Surrogate-model predictions for known or invented materials (not calculations).

With ML-DFT-r2SCAN, we obtain for paired Ni-on-Ir and Ir-on-Ni antisites in trigonal Y2Si6Ni9Ir15Pt6 (space group P-3m1) (charge: 0) an E_f (close antisite pair) of -0.23 eV.
Calculations on a-As–Se (73 at.% As and 27 at.% Se) with ML-DFT-HSE06 (remark: a learned potential made the glass) yield an estimated electronic band gap ignoring tail states of 1.82 eV.
With ML-r2SCAN+rVV10 with HSE06 band edges, we obtain for InBr(010) covered by Ac(111) (remark: this method failed a lab check) an n-type Schottky barrier height of 0.27 eV.
With ML-DFT-r2SCAN, we obtain for rhombohedral Ti3CoBMoC4 (space group R-3m) a K0 of 273 GPa.
With ML-DFT-r2SCAN, we obtain for LaAl3(BO3)4 (space group R32) (remark: without LO-TO splitting) a highest phonon wavenumber at q = 0 (without LO–TO splitting) of 1353 cm⁻¹.
Calculations on a (1 3 0)-oriented orthorhombic Sc3SiN surface (space group Cmcm) with ML-RPBE yield an adsorption energy of CH3 calculated with the RPBE functional of -0.13 eV.
With ML-DFT-r2SCAN, we obtain for nickel containing dissolved zinc at 550 kelvin a free energy of solute segregation to grain boundaries of -0.17 eV.
With ML-DFT-r2SCAN, we obtain for NbPt2 on β-Ga2O3(-201) an energy per unit interface area of 1.41 J m-2.